1. Hf3Mg4ZrO12 (P-1): ML-HSE06, on the structure from r2SCAN+U ε_inf 3.73
2. Zr(WO4)2 (#62): ML-DFT-r2SCAN electronic part of the relative permittivity at the r²SCAN level 3.55
3. NaAgThS3 (#63): ML-DFT-r2SCAN electronic part of the relative permittivity at the r²SCAN level 5.52
4. Pt3V2S8 (#164): ML-DFT-HSE06 ε_inf 7.55
5. SrGe(AsO4)2 (#12): ML-DFT-r2SCAN ε_inf 3.12
6. lead(II) oxide (PbO) (#31): ML-DFT-HSE06 ε_inf 6.13
7. Ba7SnSi16O40 (#5): ML-DFT-r2SCAN electronic part of the relative permittivity at the r²SCAN level 2.83
8. Rb6La5Nb10Ag4O35F5 (P-1): ML-DFT-HSE06 ε_inf 3.69